# Neural-network predictions for materials that may not exist

an ML model of the study of adsorption in HSE06 (starting from r2SCAN's structures) predicts that the ZrMoC2 (10-14) surface [R-3m] has a hybrid-DFT (HSE06) adsorption energy for *H of -0.27 eV.
ML-RPBE predicts that the Sm3Mn6Al4Ge12S2 (001) surface [P4mm] has a ΔE_N (RPBE) of 0.45 eV.
ML-RPBE predicts that the (11-22) surface of Mo5Ru [P-3m1] has a DFT-RPBE CO adsorption energy of -1.77 eV.
ML-DFT-r2SCAN gives the (110) surface of MgIrH3 [Pm-3m] an E_ads(H) from r2SCAN of -0.33 eV.
ML-DFT-r2SCAN gives the (010) surface of ZrPtSn2 [Immm] an E_ads(H) from r2SCAN of -0.27 eV.
an ML model of the study of adsorption in HSE06+D4 (starting from r2SCAN's structures) gives the CdO5Se4 (001) surface [I4/mmm] an E_ads of COOH (HSE06+D4) of 0.08 eV.
an ML model of the study of adsorption in HSE06+D4 (starting from r2SCAN's structures) predicts that the Sc2Mg3Pb3 (11-22) surface [P63/mcm] has a ΔE_O* (HSE06+D4) of -2.20 eV.
an ML model of the study of adsorption in HSE06 (starting from r2SCAN's structures) gives the Lu2PdSi3 (310) surface [C2221] a hybrid-DFT (HSE06) adsorption energy for *S of -2.22 eV.